compound & space group & case & method & remark & result \\
\hline
RuNbO₅ & P2₁/c & Ru_{Nb} center, in the growth that favours it most & ML-r²SCAN with HSE06 band edges & further charges may be stable & defect formation energy E^f for a mid-gap Fermi level 0.20 eV \\
PdS2 & P-1 & interstitial H & an ML model of the study of a defect (r²SCAN+rVV10, against HSE06's band edges) & further charges may be stable & defect formation energy (DFE) with EF at the center of the band gap, under defect-favoring growth conditions 1.29 eV \\
Mg2CdZnSe4 & I-42m & Li on Cd's site, in the growth that favours it most & ML-r²SCAN+rVV10 with HSE06 band edges & further charges may be stable & defect formation energy E^f for a mid-gap Fermi level 0.27 eV \\
InGa₂Sb₃ & Cc & Sb_{Ga} center, in the growth that favours it most & ML-r²SCAN+rVV10 with HSE06 band edges & further charges may be stable & defect formation energy E^f for a mid-gap Fermi level 1.46 eV \\
Ba₃RaZn₂Mo₂O₁₂ & R3m & K_{Ba} center, in the growth that favours it most & ML-r²SCAN with HSE06 band edges & further charges may be stable & defect formation energy E^f for a mid-gap Fermi level 0.61 eV \\
BiZnMo₂O₈ & P1̄ & Bi_{Mo} center, in the growth that favours it most & ML-r²SCAN with HSE06 band edges & further charges may be stable & defect formation energy E^f for a mid-gap Fermi level 2.06 eV \\
Ge2SeS & P-1 & interstitial H, in the growth that favours it most & ML-r²SCAN with HSE06 band edges & further charges may be stable & defect formation energy E^f for a mid-gap Fermi level 1.54 eV \\
Li₂HgGeSeS₃ & Cm & V_{S} center, in the growth that favours it most & ML-r²SCAN with HSE06 band edges & further charges may be stable & defect formation energy E^f for a mid-gap Fermi level 1.37 eV \\
NaAsF6 & R-3 & Na vacancy, in the growth that favours it most & ML-r²SCAN with HSE06 band edges & further charges may be stable & defect formation energy E^f for a mid-gap Fermi level -0.29 eV \\
CoVF₃ & R3̄ & Va_{F} center, in the growth that favours it most & ML-r²SCAN with HSE06 band edges & further charges may be stable & defect formation energy E^f for a mid-gap Fermi level 1.75 eV \\
Lu₂Bi₃B₁₈Sb₃O₄₀ & P1̄ & S_{B} center, in the growth that favours it most & ML-r²SCAN with HSE06 band edges & further charges may be stable & defect formation energy E^f for a mid-gap Fermi level 2.35 eV \\
Ag₂B₂Se₃S & C2 & V_{S} center, in the growth that favours it most & ML-r²SCAN with HSE06 band edges & further charges may be stable & defect formation energy E^f for a mid-gap Fermi level 1.81 eV \\
KSmGeSe4 & P21 & C on K's site, in the growth that favours it most & ML-r²SCAN+rVV10 with HSE06 band edges & further charges may be stable & defect formation energy E^f for a mid-gap Fermi level 3.28 eV \\
Na₃CoO₃ & P1̄ & V_{Co} center, in the growth that favours it most & ML-r²SCAN with HSE06 band edges & further charges may be stable & defect formation energy E^f for a mid-gap Fermi level 1.99 eV \\
NaW₂O₅(AsO₄) & P2₁2₁2₁ & Agᵢ center, in the growth that favours it most & ML-r²SCAN with HSE06 band edges & further charges may be stable & defect formation energy E^f for a mid-gap Fermi level -0.43 eV \\
CoTaS₄ & Pmn2₁ & Fe_{Co} center, in the growth that favours it most & ML-r²SCAN+rVV10 with HSE06 band edges & further charges may be stable & defect formation energy E^f for a mid-gap Fermi level 0.32 eV \\